ML-r2SCAN predicts that BLa3S6 in No. 36 (300 K) has a frequency below which heat is carried (90%) of 88 cm-1.